Surrogate-model predictions

trigonal Sc2C(01-11) covered by TaN(10-10) [P-6m2] by ML-estimated r2SCAN+rVV10 => ideal work of separation (W_sep) 2.62 J m⁻²
Pm-3m SrHg(100) on R-3m Ba3As2O8(01-12) by ML-estimated r2SCAN+rVV10 (remark: this method failed a lab check: work of separation) => ideal work of separation (W_sep) 0.86 J m⁻²
Pm-3m LaPd3(111) on R-3m Bi2Te3(0001) by ML-estimated r2SCAN+rVV10 (remark: this method failed a lab check: work of separation) => ideal work of separation (W_sep) 1.15 J m⁻²
Cmcm YSi(001) on Pm-3m MgAu(110) by ML-estimated r2SCAN+rVV10 => ideal work of separation (W_sep) 1.7 J m⁻²